Surrogate-model predictions

{"formula": "sinoite (disilicon dinitride oxide)", "case": "Cl at the N position complexed with Se at the O position", "xc": "ML-predicted HSE06 hybrid DFT", "binding energy Eb (energy released on pairing) for neutral defects [eV]": 0.54}
{"formula": "cubic diamond (carbon)", "case": "substitutional F atom complexed with an interstitial Be atom", "xc": "ML-estimated HSE06 hybrid DFT", "binding energy Eb (energy released on pairing) for (F(C)–Be(i))^- from F(C)^- + Be(i)^0 [eV]": 5.24}
{"formula": "w-aluminum nitride", "case": "B at the Al position complexed with Ta at the Al position", "xc": "ML-predicted HSE06 hybrid DFT", "binding energy Eb (energy released on pairing) for (B(Al)–Ta(Al))^0 from B(Al)^0 + Ta(Al)^0 [eV]": 0.5}
{"formula": "quartz (silica)", "sg": "P3_221, trigonal", "case": "Fe at the Si position complexed with Sn at the Si position", "xc": "ML-estimated HSE06 hybrid DFT", "binding energy Eb (energy released on pairing) for (Fe(Si)–Sn(Si))^2- from Fe(Si)^- + Sn(Si)^- [eV]": -0.75}